These calculated values have been blurred a little, so none is exact

Compound, System, Theory, Long-range migration barrier (along [0 0 1]) [eV]
TiO2, "Hf on Ti moving with a neighbouring V_Ti, q = -4, rutile", approximate HSE06, 2.14
"zircon, ZrSiO4", "diffusing Fe interstitials [+3], unpaired electrons: 5", approximate HSE06, 0.55